Task: estimate the ML-r2SCAN+rVV10 shifted to the HSE06 gap result for NaAsS2 in P21/c.
Answer: onset of direct absorption at 1 per μm 2.44 eV

Task: estimate the ML-r2SCAN shifted to the HSE06 gap result for MoLiFrO4 in Cc.
Answer: onset of direct absorption at 1 per μm 6.22 eV

Q: What does ML-r2SCAN shifted to the HSE06 gap give for TeAl2O4 in I41/amd?
A: The onset of direct absorption at 1 per μm is 3.49 eV.

Q: What does ML-r2SCAN shifted to the HSE06 gap give for Mn2MgSr3P3H3 in P-1?
A: The onset of direct absorption at 1 per μm is 2.10 eV.

Q: What does ML-r2SCAN+rVV10 shifted to the HSE06 gap give for La4Ba2Te7O in P21?
A: The onset of direct absorption at 1 per μm is 2.11 eV.

Task: estimate the ML-r2SCAN shifted to the HSE06 gap result for Ti2NiK2S6 in P-31m.
Answer: onset of direct absorption at 1 per μm 1.80 eV

Task: estimate the ML-r2SCAN+rVV10 shifted to the HSE06 gap result for Tl2PdAs4Se8 in P-1.
Answer: onset of direct absorption at 1 per μm 1.76 eV

Q: What does ML-r2SCAN+rVV10 shifted to the HSE06 gap give for YSn3Cs3S8 in Cc?
A: The onset of direct absorption at 1 per μm is 2.92 eV.

Q: What does ML-r2SCAN shifted to the HSE06 gap give for Nb2CaF12 in P1?
A: The onset of direct absorption at 1 per μm is 7.36 eV.

Task: estimate the ML-r2SCAN+rVV10 shifted to the HSE06 gap result for Cs3NaMg3ZnP4 in P-1.
Answer: onset of direct absorption at 1 per μm 2.20 eV

Q: What does ML-r2SCAN shifted to the HSE06 gap give for CuSr2O2Br2 in I4/mmm?
A: The onset of direct absorption at 1 per μm is 3.36 eV.

Q: What does ML-r2SCAN shifted to the HSE06 gap give for Na3PO3 in R3c?
A: The onset of direct absorption at 1 per μm is 5.09 eV.

Task: estimate the ML-r2SCAN+rVV10 shifted to the HSE06 gap result for CsNa2As in Pmmn.
Answer: onset of direct absorption at 1 per μm 1.06 eV

Task: estimate the ML-r2SCAN shifted to the HSE06 gap result for MgH2Te2 in P-3m1.
Answer: onset of direct absorption at 1 per μm 3.36 eV

Task: estimate the ML-r2SCAN+rVV10 shifted to the HSE06 gap result for Fe2In5Sb5Te16 in P-42m.
Answer: onset of direct absorption at 1 per μm 1.31 eV

Q: What does ML-r2SCAN+rVV10 shifted to the HSE06 gap give for CsH13C11N6 in Cm?
A: The onset of direct absorption at 1 per μm is 5.10 eV.

Task: estimate the ML-r2SCAN+rVV10 shifted to the HSE06 gap result for TaZnK5P4 in Cc.
Answer: onset of direct absorption at 1 per μm 2.22 eV

Q: What does ML-r2SCAN+U shifted to the HSE06 gap give for PdIn2Zn2BaF16 in P-1?
A: The onset of direct absorption at 1 per μm is 4.19 eV.

Task: estimate the ML-r2SCAN shifted to the HSE06 gap result for Ru3LaBa4O12 in Cm.
Answer: onset of direct absorption at 1 per μm 1.59 eV

Q: What does ML-r2SCAN shifted to the HSE06 gap give for Dy2Te4SeO14 in P-3m1?
A: The onset of direct absorption at 1 per μm is 4.41 eV.

Q: What does ML-r2SCAN shifted to the HSE06 gap give for AgRaI4 in I4/mcm?
A: The onset of direct absorption at 1 per μm is 0.97 eV.

Task: estimate the ML-r2SCAN+rVV10 shifted to the HSE06 gap result for NbOsCl10 in P-1.
Answer: onset of direct absorption at 1 per μm 1.93 eV

Q: What does ML-r2SCAN+rVV10 shifted to the HSE06 gap give for AuCs4HCl2 in P2/m?
A: The onset of direct absorption at 1 per μm is 3.43 eV.

Q: What does ML-r2SCAN+rVV10 shifted to the HSE06 gap give for Na2LiAsS4 in P3121?
A: The onset of direct absorption at 1 per μm is 3.41 eV.

Q: What does ML-r2SCAN shifted to the HSE06 gap give for In3Na2SbTeSe7 in C2/m?
A: The onset of direct absorption at 1 per μm is 1.19 eV.

Task: estimate the ML-r2SCAN+U shifted to the HSE06 gap result for Bi2AcCaO8 in I-4.
Answer: onset of direct absorption at 1 per μm 1.83 eV

Task: estimate the ML-r2SCAN+rVV10 shifted to the HSE06 gap result for AmCs2Br6 in I4/mmm.
Answer: onset of direct absorption at 1 per μm 1.29 eV

Task: estimate the ML-r2SCAN shifted to the HSE06 gap result for W2Mo4Sc3Rb3O24 in Pnma.
Answer: onset of direct absorption at 1 per μm 5.10 eV

Task: estimate the ML-r2SCAN shifted to the HSE06 gap result for Rb2YAcO4 in P31c.
Answer: onset of direct absorption at 1 per μm 4.66 eV

Task: estimate the ML-r2SCAN shifted to the HSE06 gap result for AlTaBa4O8 in Cmmm.
Answer: onset of direct absorption at 1 per μm 4.96 eV

Q: What does ML-r2SCAN+U+rVV10 shifted to the HSE06 gap give for CF4 in P42/mnm?
A: The onset of direct absorption at 1 per μm is 9.88 eV.

Task: estimate the ML-r2SCAN+rVV10 shifted to the HSE06 gap result for C6H4CdBr2O4S3 in P212121.
Answer: onset of direct absorption at 1 per μm 4.15 eV